Estimated by a model fitted to DFT

When Cr migration by the interstitial mechanism in LaAlO3 (R-3c) (rhombohedral, charge +3) is calculated with ML-predicted r²SCAN, the migration barrier is 2.22 eV.
We ran estimated r²SCAN on Br hopping between interstitial positions in rhombohedral yttrium oxyfluoride (1+ charge state) and found that its migration barrier is 1.1 eV.
We ran estimated r²SCAN on vanadium hopping between interstitial positions in ordered zinc-blende SiGe (3+ charge state) and found that its migration barrier is 1.32 eV.
When Si-vacancy-assisted migration of Si-site Mn in 4H-silicon carbide (1- charge state) is calculated with ML-predicted HSE06, the migration barrier is 4.51 eV.
We ran ML-predicted r²SCAN on In-vacancy-assisted migration of In-site Sb in bixbyite indium oxide (1- charge state) and found that its migration barrier is 2.81 eV.
When Pd migration by the interstitial mechanism in Cu2O (Pn-3m) (cuprite, charge +2) is calculated with estimated r²SCAN, the migration barrier is 0.78 eV.
When N-vacancy-assisted migration of N-site Pd in WC-type tantalum nitride is calculated with estimated r²SCAN, the migration barrier is 4.77 eV.
We ran ML-estimated r²SCAN on Be hopping between interstitial positions in rutile germanium dioxide (2+ charge state) and found that its migration barrier is 0.71 eV.
We ran ML-estimated r²SCAN on C migration by the interstitial mechanism in ZnTe (F-43m) (zinc-blende, charge +2) and found that its migration barrier is 0.7 eV.
We ran ML-estimated r²SCAN on Co hopping between interstitial positions in diamond-cubic carbon (2+ charge state) and found that its migration barrier is 1.02 eV.
When Mn hopping between interstitial positions in tetragonal zirconia (2+ charge state) is calculated with ML-estimated r²SCAN, the migration barrier is 2 eV.
When O-vacancy-assisted migration of O-site Br in monoclinic hafnium oxide (3+ charge state) is calculated with estimated HSE06, the migration barrier is 2.38 eV.
When Zn hopping between interstitial positions in α-quartz silica (1+ charge state) is calculated with ML-estimated r²SCAN, the migration barrier is 0.07 eV.
When Au-vacancy-assisted migration of Au-site Ta in fcc gold is calculated with ML-r²SCAN, the migration barrier is 1.02 eV.
When Mo hopping between interstitial positions in rutile tin dioxide (6+ charge state) is calculated with surrogate HSE06, the migration barrier is 1.37 eV.
We ran ML-r²SCAN on Ag hopping between interstitial positions in zinc-blende ZnS (2+ charge state) and found that its migration barrier is 0.49 eV.
When Se migration by the vacancy mechanism in YF3 (Pnma) (orthorhombic, on F's site, paired with a vacancy of F, charge -2) is calculated with ML-r²SCAN, the migration barrier is 2.18 eV.
When Ru hopping between interstitial positions in wurtzite zinc oxide (4+ charge state) is calculated with ML-estimated r²SCAN, the migration barrier is 1.53 eV.
We ran ML-predicted HSE06 on S migration by the interstitial mechanism in Y2O3 (Ia-3) (bixbyite, charge +2) and found that its migration barrier is 1.85 eV.
When Mg hopping between interstitial positions in tetragonal tin monoxide (2+ charge state) is calculated with surrogate HSE06, the migration barrier is 0.65 eV.
When Hf migration by the interstitial mechanism in WSe2 (P63/mmc) (bulk 2H, charge +1) is calculated with ML-r²SCAN, the migration barrier is 1.86 eV.
We ran surrogate r²SCAN on W hopping between interstitial positions in zinc-blende ZnSe (3+ charge state) and found that its migration barrier is 1.36 eV.
When Si-vacancy-assisted migration of Si-site Be in fluorite-type cobalt disilicide is calculated with ML-r²SCAN, the migration barrier is 1.44 eV.
We ran ML-predicted r²SCAN on Cu-vacancy-assisted migration of Cu-site Sr in fcc copper and found that its migration barrier is 1.41 eV.
We ran surrogate r²SCAN on Zr migration by the vacancy mechanism in CaF2 (Fm-3m) (fluorite-type, on Ca's site, paired with a vacancy of Ca, charge 0) and found that its migration barrier is 2.85 eV.
When W hopping between interstitial positions in zinc-blende cadmium telluride (neutral charge state) is calculated with ML-predicted r²SCAN, the migration barrier is 0.93 eV.
We ran surrogate r²SCAN on B hopping between interstitial positions in ordered crystalline IGZO (1+ charge state) and found that its migration barrier is 1.3 eV.
When F hopping between interstitial positions in bcc niobium is calculated with estimated r²SCAN, the migration barrier is 0.93 eV.
We ran estimated HSE06 on Hf hopping between interstitial positions in zircon-type ZrSiO4 (4+ charge state) and found that its migration barrier is 1.16 eV.
When O-vacancy-assisted migration of O-site Se in rock-salt magnesium oxide (2- charge state) is calculated with estimated r²SCAN, the migration barrier is 5.17 eV.
We ran estimated HSE06 on Hf hopping between interstitial positions in rutile titanium dioxide (2+ charge state) and found that its migration barrier is 1.99 eV.
When Fe hopping between interstitial positions in θ-alumina (neutral charge state) is calculated with estimated r²SCAN, the migration barrier is 0.2 eV.